Rough figures, taken from calculations and perturbed at random.

The approximate r²SCAN data give the segregation energy E_seg from the In0.5Al0.5As interior for a substitutional Te impurity (As or P site) at the In0.5Al0.5As/InP(001) interface (0.72 × 10¹⁴ atoms per square centimeter) as -0.18 eV.
Going by approximate r²SCAN, the segregation energy from bulk Si for Na as an interstitial at the interface of Si0.75Ge0.25 on Si(110) (1.19×10¹⁴ per cm²) (remark: the alloy is an ordered stand-in) should be -0.16 eV.
For a system consisting of the Si0.75Ge0.25/Si(001) heterojunction with Se on an interfacial Ge or Si site (1.69 × 10¹⁴ atoms per square centimeter) (remark: the alloy is an ordered stand-in), the approximate HSE segregation energy from bulk Si is about 0.0 eV.
Property: segregation energy from bulk Si; system: Tl in place of Ge or Si at the interface of Si0.5Ge0.5 on Si(111) (0.65×10¹⁴ per cm²) (remark: the alloy is an ordered stand-in); approximate r²SCAN value: about -0.22 eV.
We report the approximate r²SCAN segregation energy E_seg from the In0.5Ga0.5As interior for Se in place of As or P at the interface of In0.5Ga0.5As on InP(001) (1.43×10¹⁴ per cm²) as 0.03 eV.
If approximate r²SCAN is used for Ga substituting for Ge or Si at the interface of Ge grown on Si0.25Ge0.75(001) (0.79 × 10¹⁴ atoms per square centimeter) (remark: the alloy is an ordered stand-in), the resulting segregation energy from bulk Ge is about 0.0 eV.
Based on approximate r²SCAN, the segregation energy E_seg from the In0.5Al0.5As interior for Sn substituting for Al, Ga or In at the In0.5Al0.5As/In0.5Ga0.5As(001) interface (0.72 × 10¹⁴ atoms per square centimeter) is estimated at about -0.2 eV.
Method: approximate HSE; property: segregation energy E_seg from the Al0.25Ga0.75N interior; structure: Se incorporated on the N sublattice at the Al0.25Ga0.75N-on-GaN(0001) interface (2.85 × 10¹⁴ atoms per square centimeter); value: -0.12 eV.
For a system consisting of the Ge/Si(110) heterojunction with Na incorporated interstitially at the interface (0.8 × 10¹⁴ atoms per square centimeter), the approximate r²SCAN segregation energy from bulk Si is about -0.4 eV.
The value we adopt for the approximate HSE segregation energy from bulk Si of substitutional In on Ge or Si sites at the Ge/Si(001) interface (1.69 × 10¹⁴ atoms per square centimeter) is -0.55 eV.
Going by approximate r²SCAN, the segregation energy E_seg from the In0.5Ga0.5P interior for Sb incorporated on the P sublattice at the In0.5Al0.5P-on-In0.5Ga0.5P(001) interface (0.78 × 10¹⁴ atoms per square centimeter) should be -0.02 eV.
According to approximate r²SCAN, the segregation energy E_seg from the In0.5Al0.5P interior for Te in place of P at the interface of In0.5Al0.5P on In0.5Ga0.5P(001) (1.55×10¹⁴ per cm²) equals about -0.05 eV.
Density functional theory with approximate r²SCAN puts the segregation energy from bulk Si for the Si0.5Ge0.5/Si(110) heterojunction with P on an interfacial Ge or Si site (0.6 × 10¹⁴ atoms per square centimeter) (remark: the alloy is an ordered stand-in) at 0.00 eV.
Result for Sb in place of Ge or Si at the interface of Si0.5Ge0.5 on Ge(001) (1.55×10¹⁴ per cm²) (remark: the alloy is an ordered stand-in), approximate r²SCAN level, segregation energy E_seg from the Si0.5Ge0.5 interior: 0.05 eV.
The approximate HSE segregation energy E_seg from the Al0.25Ga0.75As interior for a substitutional Sc impurity (Al or Ga site) at the Al0.25Ga0.75As/GaAs(001) interface (1.56 × 10¹⁴ atoms per square centimeter) is about 0.00 eV.
Approximate r²SCAN puts the segregation energy E_seg from the In0.5Ga0.5As interior for a substitutional Te impurity (As or P site) at the In0.5Ga0.5As/InP(001) interface (0.72 × 10¹⁴ atoms per square centimeter) at about 0.10 eV.
In this work, the segregation energy E_seg from the GaAs interior for a substitutional Fe impurity (Al or Ga site) at the AlAs/GaAs(001) interface (1.56 × 10¹⁴ atoms per square centimeter) at the approximate r²SCAN level is 0.0 eV.
